Within ML-r2SCAN+U, Ti2Cr2Ge2Sb4O19 (P-1) is found to have a hole effective mass m_p* of 7.4 m_0. Sc3Cu2Zn7 (R-3m) was studied in ML-r2SCAN, where its shear modulus μ equals 54 GPa. IrPd7 (I4/mmm) was studied in ML-PBEsol, where its predicted energy band gap equals 0.00 eV. Within ML-HSE06, on the structure from r2SCAN+U, ordered Ba0.125Ca0.875ZnC2O6 (P222) is found to have a clamped-ion dielectric permittivity ε(∞) of 2.81. amorphous S39Mg12Se49 was studied in ML-r2SCAN+D3 (remark: a learned potential made the glass), where its predicted gap without tail states equals 1.71 eV. Within ML-r2SCAN+rVV10, an orthorhombic NiSi(001)/rhombohedral CaCN2(01-12) stack (remark: this method failed a lab check) is found to have a work of separation of 0.98 J/m^2. a tetragonal Si3Ge(110) [diamond structure (100)]/rhombohedral BaNiF6(11-20) stack was studied in ML-r2SCAN+rVV10 (remark: this method failed a lab check), where its work of separation equals 2.74 J/m^2. A neutral S vacancy in W3SO8 (P-1) (S-rich) was studied in ML-r2SCAN+rVV10, where its formation energy equals 1.07 eV.